Crystal, Space group, Functional, Result
ZrTeAl, "Imma, no. 74", ML-r²SCAN, plasma frequency 2.94 eV
Sr₂CuInSe₅, "Cmc2₁, no. 36", ML-r2SCAN+rVV10, plasma frequency 1.58 eV
Ba2Te2Se5, Imma, ML-r2SCAN+rVV10, plasma frequency 3.74 eV
copper monosulfide, "F4̄3m, no. 216", ML-r²SCAN, plasma frequency 6.09 eV
Sc3MgCd4, I4/mmm, "ML-r2SCAN, from the Fermi surface", mean plasma frequency 3.82 eV
O₅Mo₂Te, "I4/mmm, no. 139", ML-r²SCAN, plasma frequency 4.00 eV
Y₄Sb₄Pd₉Pt₃, "P6/mmm, no. 191", ML-r²SCAN, plasma frequency 3.06 eV
Zr₇Cu₄S₁₂, "C2/m, no. 12", ML-r²SCAN, plasma frequency 2.35 eV